Rough figures, taken from calculations and perturbed at random.

The approximate PBE0 data give the complex binding energy (isolated defects minus complex) for Mg$_\text{Hf}^{-2}$ + N$_\text{O}^{+2}$ → (Mg$_\text{Hf}$-N$_\text{O}$)$^{0}$ for substitutional Mg on the Hf site next to substitutional N on the O site in monoclinic HfO$_{2}$ (P2$_{1}$/c) as about 1.7 eV.
The table lists the approximate r²SCAN upper bound to the energy barrier for 2D migration in the (1 0 0) plane for diffusion of interstitial Sb in monoclinic Al$_{2}$O$_{3}$ (C2/m, θ-phase, net charge +5) as 3.63 eV.
We report the approximate r2SCAN+rVV10 with HSE06 band edges conduction band offset of BaO with respect to AgScSe$_{2}$ for trigonal AgScSe$_{2}$(10$\bar{1}$2) covered by cubic BaO(100) as about 1.04 eV.
According to approximate r2SCAN+rVV10, the energy per unit area to separate the interface into unrelaxed slabs for the VTe$_{2}$/ML Bi$_{2}$Te$_{3}$ junction equals about 0.4 J/m2.
In the approximate LDA (VASP, on a learned potential's structure) description of a (10-15) grain boundary in Ru, second form, with S in hole 1, the GB segregation energy E$_{seg}$ per defect is about -1.8 eV.
Entry for diffusion of interstitial B in tetragonal TiO$_{2}$ (P4$_{2}$/mnm, rutile, triply positive): approximate r²SCAN migration barrier ΔE$_{m}$ in all three dimensions (upper limit) = about 1.9 eV.
For Si$_{0.5}$Ge$_{0.5}$ on Ge(001) with a substitutional B impurity (Ge or Si site) at the interface (1.55×10¹⁴ per cm²) (remark: the alloy is an ordered stand-in), we find the approximate r²SCAN energy difference ΔE (Si site in the 2nd Si$_{0.5}$Ge$_{0.5}$ atomic plane minus main interfacial site) to be 0.03 eV.
Within the approximate HSE06 approximation, the complex binding energy (isolated defects minus complex) for neutral pair from neutral constituents for Hf on In's site next to interstitial H in InGaZnO4 (P2/m, an ordered alloy) takes the value about -0.2 eV.
